Surrogate-model predictions

Within ML-estimated HSE06, Sn substituting for Si and the Sn_Si substitutional defect on neighbouring sites in α-quartz SiO2 (remark: shallow levels aren't counted) is found to have a transition level above valence band (-1/-2) of 6.69 eV. Within ML-predicted HSE06, P on C's site next to interstitial H in diamond (C) (remark: shallow levels aren't counted) is found to have a +1/0 level relative to the VBM of 2.22 eV.